SnP2N4 (Iba2) | ML-r2SCAN meta-GGA (remark: without LO-TO splitting) | highest zone-center phonon frequency 1234 cm-1
LiGdAlCrO5 (P-1) | ML-GGA-PBEsol (remark: without LO-TO splitting) | highest zone-center phonon frequency 737 cm-1